Rough figures, taken from calculations and perturbed at random

monoclinic hafnium oxide, Sn_{Hf}-N_{i} associate
functional: approximate HSE
remark: N_i can rearrange into a lower defect
binding energy (positive if they attract) (Sn_Hf(0) + N_i(0) → Sn_Hf–N_i(0)): 0.71 eV